Estimated by a model fitted to DFT

ZnO, Ga(O)–Na(Zn) complex by surrogate HSE => pairing energy (Ga(O)′ + Na(Zn)′ -> (Ga(O)-Na(Zn))′′, positive means attraction) -0.69 eV
alpha-quartz SiO2 [P3221], I(O)–Vac(Si) complex by surrogate HSE => pairing energy (neutral defects, positive means attraction) 9.34 eV